Predictions of a model fitted to DFT for possibly hypothetical materials (not first-principles results):

Task: estimate the ML-r2SCAN meta-GGA result for monoclinic TaCeO4 (space group #11).
Answer: vibrational free energy at 200 K 49.9 meV/atom

Q: What does ML-r2SCAN meta-GGA give for orthorhombic Gd4O4Se2S (space group #38)?
A: The vibrational free energy at 200 K is 24.4 meV/atom.

Task: estimate the ML-r2SCAN meta-GGA result for hexagonal AuAsO2 (space group #194).
Answer: vibrational free energy at 200 K 35.2 meV/atom

Q: What does ML-r²SCAN+rVV10 give for OsBeGe (space group Fdd2)?
A: The vibrational free energy at 200 K is 41.4 meV/atom.

Q: What does ML-r2SCAN meta-GGA give for orthorhombic Ba8Be2Ni7F34 (space group #71)?
A: The vibrational free energy at 200 K is 32.1 meV/atom.

Task: estimate the ML-r²SCAN+U result for orthorhombic Rb3Ba2F7 (space group #22).
Answer: vibrational free energy at 200 K -1.9 meV/atom

Q: What does ML-r2SCAN meta-GGA give for triclinic gadolinium aluminum garnet (space group #1)?
A: The vibrational free energy at 200 K is 70.6 meV/atom.

Q: What does ML-r²SCAN+U give for Co6O7 (space group P-1)?
A: The vibrational free energy at 200 K is 53.8 meV/atom.

Task: estimate the ML-r2SCAN meta-GGA result for orthorhombic ordered Cd0.5Zn0.5S (space group #31).
Answer: vibrational free energy at 200 K 10.9 meV/atom

Task: estimate the ML-r2SCAN meta-GGA result for BeSnAs2 (space group Pna21).
Answer: vibrational free energy at 200 K 24.2 meV/atom

Q: What does ML-r2SCAN meta-GGA give for orthorhombic SrMg2Zr6S3N8 (space group #17)?
A: The vibrational free energy at 200 K is 49.4 meV/atom.

Task: estimate the ML-r2SCAN meta-GGA result for Th3C4As (space group I222).
Answer: vibrational free energy at 200 K 42.2 meV/atom

Task: estimate the ML-r2SCAN meta-GGA result for ZnZrO3 (space group R3c).
Answer: vibrational free energy at 200 K 48.8 meV/atom

Q: What does ML-r2SCAN meta-GGA give for rhombohedral BaGa2As2O7 (space group #155)?
A: The vibrational free energy at 200 K is 46.2 meV/atom.

Q: What does ML-r2SCAN meta-GGA give for triclinic K6Li3TaSb2O12 (space group #1)?
A: The vibrational free energy at 200 K is 45.4 meV/atom.

Q: What does ML-r2SCAN meta-GGA give for HfPbS4 (space group P21212)?
A: The vibrational free energy at 200 K is 8.0 meV/atom.

Task: estimate the ML-r2SCAN meta-GGA result for LaMgIn3O7 (space group Cmme).
Answer: vibrational free energy at 200 K 46.1 meV/atom

Task: estimate the ML-r²SCAN+U result for orthorhombic nickel metavanadate (space group #38).
Answer: vibrational free energy at 200 K 63.5 meV/atom

Task: estimate the ML-r2SCAN meta-GGA result for trigonal H7N10I (space group #162).
Answer: vibrational free energy at 200 K 181.6 meV/atom

Task: estimate the ML-r²SCAN+U result for rhombohedral Zn2Sc3RhO8 (space group #166).
Answer: vibrational free energy at 200 K 58.5 meV/atom

Task: estimate the ML-r2SCAN meta-GGA result for monoclinic Mg2NbN3 (space group #12).
Answer: vibrational free energy at 200 K 66.2 meV/atom

Q: What does ML-r²SCAN+rVV10 give for tetragonal HgAl2Te4 (space group #82)?
A: The vibrational free energy at 200 K is -8.4 meV/atom.

Q: What does ML-r²SCAN+rVV10 give for triclinic tin tetrachloride (space group #1)?
A: The vibrational free energy at 200 K is -4.5 meV/atom.

Task: estimate the ML-r²SCAN+rVV10 result for monoclinic HgGeSbN (space group #9).
Answer: vibrational free energy at 200 K 7.9 meV/atom

Task: estimate the ML-r²SCAN+U result for triclinic Sm2MnRhO6 (space group #2).
Answer: vibrational free energy at 200 K 50.2 meV/atom

Task: estimate the ML-r2SCAN meta-GGA result for hexagonal MoMnP2 (space group #194).
Answer: vibrational free energy at 200 K 38.4 meV/atom

Q: What does ML-r2SCAN meta-GGA give for Tb2Cu(CrO4)2(OH)4 (space group P21/c)?
A: The vibrational free energy at 200 K is 108.1 meV/atom.

Task: estimate the ML-r²SCAN+rVV10 result for monoclinic RuVSe4 (space group #8).
Answer: vibrational free energy at 200 K 13.3 meV/atom

Task: estimate the ML-r²SCAN+rVV10 result for monoclinic CrZrS6 (space group #6).
Answer: vibrational free energy at 200 K 29.8 meV/atom

Task: estimate the ML-r2SCAN meta-GGA result for cubic Mg6SnO8 (space group #225).
Answer: vibrational free energy at 200 K 65.0 meV/atom

Task: estimate the ML-r2SCAN meta-GGA result for Ra2ZnTeO6 (space group P63mc).
Answer: vibrational free energy at 200 K 37.6 meV/atom

Task: estimate the ML-r2SCAN meta-GGA result for hexagonal Zr5O3 (space group #189).
Answer: vibrational free energy at 200 K 37.3 meV/atom